Estimates for ideal, clean interfaces

We ran ML-estimated r2SCAN+rVV10 on I4/mmm La2BiO2(101) on P4/nmm NdSF(001) (remark: this method failed a lab check: work of separation) and found that its work of separation is 1.06 J/m².
When Pm-3m ZrIr3(111) on P63/mmc Ti(10-10) is calculated with ML-estimated r2SCAN+rVV10, the work of separation is 5.24 J/m².
When the Re-terminated rhenium diboride-structured ReB$_2$ (0001)–Ta (110) interface is calculated with ML-estimated r2SCAN+rVV10 (remark: this method has passed no lab check, and failed one on pairs that react), the work of separation is 5.9 J/m².
We ran ML-estimated r2SCAN+rVV10 on a film of RbSmSe$_2$ (10$\bar{1}$1) (R$\bar{3}$m) on BaSnO$_3$ (100) (Pm$\bar{3}$m) and found that its work of separation is 0.84 J/m².